Estimates, from a fitted model

# ML-estimated coefficient of thermal conductivity [W/(m K)]; ML-estimated Debye temperature θ_D [kelvin]; ML-estimated bulk modulus [gigapascals]; ML-estimated formation enthalpy [eV/at.]
Cu3 S8 Ta2 2.31 223 29.8 -0.74
Pb₀.₉₆Sr₀.₀₄O₁.₉₆₈ 7.4 297 141 -1.00
I4₁/amd Y₀.₉₉₅La₀.₀₀₅VO₄ 9.8 472 131 -3.20
S5 Sb1 Si1 Tl3 0.433 147 21.6 -0.51
LiFeCl3 1.29 244 25.4 -1.53
Pb₀.₇Sn₀.₃S 0.69 204 44.2 -0.50
Ag1 Rb1 Se1 0.88 176 28.1 -0.79
TlAs 3.90 171 49.3 0.00
C2/m Sc₀.₅₂Yb₁.₄₈Ge₂O₇ 3.58 456 150 -2.86
F-43m CoCl 4.89 214 34.1 -0.70
Pd2 Rb1 Se2 3.74 159 32.3 -0.65
CaIn₀.₃Sn₁.₇S₄ 0.88 244 41.1 -1.04
As2 Cd1 Zn1 1.44 241 63 -0.16
P4₂/nmc Cd₃As₀.₈P₁.₂ 1.94 207 60 -0.21
In₀.₅Al₀.₅As 8.0 301 68 -0.44
Cr1 Gd2 O2 3.08 348 114 -2.48
TbCdSiAs2P 2.08 284 69 -0.67
Bi1 Er1 O3 1.51 287 89 -2.56
Ag2 I3 K1 0.187 102 13.1 -0.76
Rh2 S2 Tl1 6.5 212 62 -0.40
Ba1 P3 1.96 267 40.2 -0.79
PtS₁.₄Se₀.₆ 20.5 235 49.7 -0.38
Cu₃NbS₃.₇₆Se₀.₂₄ 3.37 289 43.8 -0.71
Ca3CeZr3N7 4.22 543 148 -1.77
Zr3Pd 9.6 255 117 -0.42
magnesium germanium phosphide 21.5 400 71 -0.41
B3 Ca3 F5 O9 Sr4 2.12 421 87 -3.49
O8 S2 Ti1 (Pnma) 3.12 453 48.4 -1.90
Mg2Ge0.81Si0.19 3.91 494 54 -0.34
LiY₀.₇Lu₀.₃F₄ 4.32 401 83 -4.05
B4 S7 Sn1 3.01 400 51 -0.51
Cu1 O5 Ti2 3.76 544 145 -2.68